Rough figures, taken from calculations and perturbed at random

4H-SiC (P63mc), B on Si's site next to C on Si's site by approximate hybrid DFT (HSE06) -> binding energy (positive if they attract) (B_Si(-1) + C_Si(0) → B_Si–C_Si(-1)) -0.6 eV